Machine-learning estimates, not calculations

Fe₃Al(110)/MgAl₂O₄(110) junction; estimated r²SCAN+rVV10 (remark: this method failed a lab check: work of separation); W_sep: 1.76 J m⁻²